Surrogate-model predictions

film of rhombohedral Bi2Te3(0001) on rhombohedral ZnTiO3(0001) by ML-estimated r2SCAN+rVV10 -> interfacial work of separation 0.4 J/m^2